Estimates, from a fitted model

# ML-estimated band gap energy [eV]; ML-estimated linear thermal expansion coefficient [10⁻⁶/K]; ML-estimated Debye characteristic temperature [K]; ML-estimated shear modulus [GPa]
Br<sub>3</sub>La<sub>5</sub>P<sub>2</sub>S<sub>9</sub> 3.00 13.8 242 21.5
Cd<sub>2</sub>Sb<sub>2</sub>Zn 0.28 16.7 166 15.5
BaEr<sub>2</sub>NiTe<sub>5</sub> 0.51 14.5 181 22.8
AgCu2NbSe4 2.08 12.2 207 18.4
CrPS<sub>3</sub> 1.30 12.2 289 23.1
As<sub>3</sub>ClHg<sub>2</sub> 1.40 19.5 168 17.3
HO<sub>12</sub>P<sub>4</sub>Yb 4.41 11.2 412 31.7
Ag<sub>1.99</sub>S<sub>0.99</sub>O<sub>0.01</sub> 0.99 21.2 168 14.9
Ge<sub>0.3</sub>Li<sub>0.5</sub>Pb<sub>1.75</sub>S<sub>4</sub>Si<sub>0.7</sub> 2.19 15.6 206 17.1
Li2.8Na1.2FeO3 2.79 18.6 525 35.9
NaSb(AsS3)2 1.96 21.1 203 11.6
As<sub>2</sub>K<sub>2</sub>S<sub>7</sub>Sr (space group P-42<sub>1</sub>m) 2.40 25.5 211 10.2
K2Ga2Se3S 2.75 23.6 200 13.0
Ge<sub>0.99</sub>HfO<sub>4</sub>Si<sub>0.01</sub> 5.80 4.9 544 104
Si6Ga2O6 2.45 8.9 476 39.8
B<sub>2</sub>MoNiO<sub>6</sub> 2.52 7.6 619 84